{"compound": "Nd2OTe2", "space_group": "R-3m", "method": "ML-HSE06+D3", "remark": "4f levels left out", "predicted E_gap [eV]": 1.58}